Calculated results with some random noise added

Within approximate r2SCAN, Zn migration by the vacancy mechanism in GaN in P63mc (wurtzite, on Ga's site, paired with a vacancy of Ga, charge -4) (remark: The guest and the vacancy have formal charges of one sign, so they may repel, and be kept together only by the definition) is found to have an Em in the (0 0 1) plane of 1.9 eV. Vanadium diffusing interstitially in tetragonal stannous oxide in No. 129 (charge state +2, unpaired electrons: 3) was studied in approximate r2SCAN, where its Em in the (0 0 1) plane equals 1.26 eV. O on P's site next to Si on In's site in zinc-blende InP in F-43m was studied in approximate HSE06, where its binding energy of the complex (positive means attraction) for (O_P–Si_In)^2+ formed from O_P^+ + Si_In^+ equals 0.11 eV. Zr on Si's site next to a vacancy of Si in α-quartz SiO2 in P3221 was studied in approximate HSE06 (remark: Zr_Si–v_Si can rearrange into a lower defect), where its trap level Et − Ev (-/0) equals 2.64 eV.